# Estimates from a network trained on simulations for known or invented materials

Task: estimate the ML-DFT-HSE06 result for a-Si<sub>0.92</sub>Mg<sub>0.08</sub>O<sub>1.13</sub>N<sub>0.53</sub> (remark: a learned potential made the glass).
Answer: estimated bandgap with tail states 4.6 eV